largely disordered HfSr on amorphous HfSiO4 was studied in ML-r²SCAN (remark: a learned potential made the glass), where its unrelaxed work of separation equals 3.1 J/m². Within ML-r²SCAN+rVV10, a two-layer TiTeS slab (remark: this method failed a lab check) is found to have a work of adhesion (Wad) of 0.32 J/m². Pr₂O₃ in contact with Si₃Ge was studied in ML-r²SCAN with hybrid band edges (remark: a learned potential made the glass; this method failed a lab check; 4f levels left out), where its CBO (barrier for electrons) equals 1.8 eV. The (30-1) surface of BiCu8Mg4Ge4Te15 (Cm) was studied in ML-r²SCAN, where its specific surface energy equals 0.3 J/m².